According to ML-r²SCAN+U, the silver iron titanium oxide AgFeTi3O8 (P3, no. 143) has an electron density-of-states effective mass of 17 m_e.